Approximate values: calculated results with some random noise added.

Based on approximate r2SCAN, the lowest energy found at a separation of 4.0 Å relative to the nearest-neighbor pair (charge state -2) for Al on Si's site next to N on O's site in Si2N2O (Cmc21) is estimated at about -1.25 eV.
Modelling sample 1 of Si₀.₅Ge₀.₅ contacted by amorphous Ti₀.₆₂(Si,Ge)0.38 with the Si atom at site 1 of plane 4 (adjacent to 2 Ge and 2 Si) replaced by C with approximate r2SCAN (VASP, relaxed, k points: 4), one finds that the shift in the Schottky barrier for electrons is about 0.0 eV.
The hole tunneling barrier that approximate r2SCAN with hybrid band edges assigns to the interface between Mg₀.₆Al₀.₄O₁.₂ and GaN (remark: a learned potential made the glass) is 1.10 eV.
For a system consisting of P4/mmm TiAl(101) on Pm-3m NiAl(110), the approximate r2SCAN+rVV10 work of interfacial separation is about 3.2 J/m2.
Modelling bilayer LiAuI4 with approximate r2SCAN+rVV10, one finds that the interlayer separation energy is 0.64 J/m2.
The approximate HSE06 number for the metastable trap depth E_c − E_t (5+/6+) of the (Hf_Al + C_O) complex in corundum (Al₂O₃) (remark: C_O–Hf_Al(+5) may not be converged; the host may rearrange around C_O–Hf_Al(+5)) is 7.8 eV.
The approximate r2SCAN impurity energy on the As sublattice in the first atomic plane of Al₀.₂₅Ga₀.₇₅As, referenced to the principal interfacial site for C in place of As at the interface of Al0.25Ga0.75As on GaAs(001) (1.56×10¹⁴ per cm²) is about 0.03 eV.
System: N on O's site in HfSiO4 (I41/amd) (remark: N_O(+5) may not be converged; the host may rearrange around N_O(+5)); functional: approximate HSE06; trap depth E_c − E_t (2+/5+): about 6.20 eV.
We report the approximate HSE06 with spin–orbit coupling valence-band offset (CdSe₀.₀₆₂₅Te₀.₉₃₇₅ minus Cd₀.₅₆₂₅Mg₀.₄₃₇₅Te) for CdTe₀.₉₃₇₅Se₀.₀₆₂₅/Mg₀.₄₃₇₅Cd₀.₅₆₂₅Te, coherently strained to (001)-oriented CdTe as 0.55 eV.
System: the (V_La + Sr_La) complex in rhombohedral LaAlO₃ (remark: Sr_La–v_La(-2) has rearranged away from the named sites; the host may rearrange around Sr_La–v_La(-2)); functional: approximate HSE06; trap depth E_c − E_t (3−/2−): about 4.72 eV.
Q: What is the approximate PBE0 E_bind for (Ge_Y–Oᵢ)[+] from Ge_Y[+] + Oᵢ[0] (isolated defects minus complex) for the (Oᵢ + Ge_Y) complex in cubic Y₂O₃ (Ia-3)? A: about 0.8 eV.
The predicted conduction-band offset (HfSe₃ minus PbI₂) for HfSe3 on PbI2, using approximate r2SCAN+rVV10 with HSE06 band edges, is about -0.7 eV.
Our approximate r2SCAN estimate of the migration barrier ΔE_m in all three dimensions (upper limit) for Ga migration by the interstitial mechanism in ZrSiO4 (I41/amd, zircon-type, charge +3) is about 1.90 eV.
